Learned estimates of DFT results for possibly hypothetical materials (not simulated directly).

ML-r²SCAN shifted to the HSE06 gap gives KPH2Se2 (C2/c, no. 15) an α_dir(589 nm) of 0.0 per μm.